Rough figures, taken from calculations and perturbed at random.

Evaluating the E$_{f}$^vac for silver-vacancy-assisted migration of silver-site silicon in elemental silver with approximate r²SCAN gives 0.5 eV.
For Ca on Zr's site next to Mg on Zr's site in monoclinic ZrO2 (P21/c) (remark: the host may rearrange around Ca_Zr–Mg_Zr(0); the host may rearrange around Ca_Zr–Mg_Zr(-1)), the approximate r²SCAN acceptor ionization energy (0/−1) is about 0.4 eV.
Estimated pairing energy (energy cost of separating the pair) for Mg$_{\mathrm{Hf}}$[0] + H$_{\mathrm{i}}$[+1] ⇌ (Mg$_{\mathrm{Hf}}$–H$_{\mathrm{i}}$)[+1] for the complex formed by a magnesium dopant on a hafnium site and hydrogen in an interstitial position in ferroelectric orthorhombic hafnium dioxide (remark: the host may rearrange around Mg_Hf–H_i(+1); the host may rearrange around Mg_Hf(0)) (approximate r²SCAN): 0.4 eV.
If you need the pairing energy (energy cost of separating the pair) for neutral pair from neutral constituents for the complex formed by a fluorine dopant on a sulfur site and a nitrogen dopant on a sulfur site in 2H-molybdenum(IV) sulfide, approximate HSE gives 1.5 eV.
Approximate r²SCAN+rVV10 with HSE06 band edges puts the conduction band discontinuity ΔE$_{c}$ (positive if higher in the film) for a Pb$_{2}$O$_{3}$(100)/PbTe(110) heterostructure at -0.01 eV.
The value we adopt for the approximate r²SCAN E$_{rel}$ (lowest found at r = 4.56 Å, q = +1, zero at the nearest pair) of N on O's site next to a vacancy of O in hexagonal La2O3 (P-3m1) (remark: a level of N_O–v_O may be missing) is 0.0 eV.
In this work, the pairing energy (energy cost of separating the pair) for neutral pair from neutral constituents for the complex formed by an arsenic dopant on a nitrogen site and a scandium dopant on a gallium site in gallium(III) nitride at the approximate HSE level is about 0.0 eV.
For a bilayer with GaGeTe on top of WSi$_{2}$N$_{4}$ (remark: this method failed a lab check: barrier for holes), approximate r²SCAN+rVV10 with HSE06 band edges gives the valence band discontinuity ΔE$_{v}$ (positive if higher in the bottom layer) as -0.91 eV.
Using approximate HSE, we find that the migration energy barrier E$_{m}$ parallel to the (0 0 1) plane for antimony hopping between interstitial positions in lithium metatantalate (R3c, rhombohedral, charge state +3) is about 4.3 eV.
The approximate HSE pairing energy (energy cost of separating the pair) for neutral pair from neutral constituents for the complex formed by a chlorine dopant on a selenium site and a missing selenium atom in zinc(II) selenide (remark: the host may rearrange around Cl_Se–v_Se(0)) is about 0.49 eV.
If approximate HSE is used for the complex formed by a chlorine dopant on a carbon site and oxygen in an interstitial position in 4H-carborundum (P6$_{3}$mc), the resulting pairing energy (energy cost of separating the pair) for neutral pair from neutral constituents is 2.8 eV.
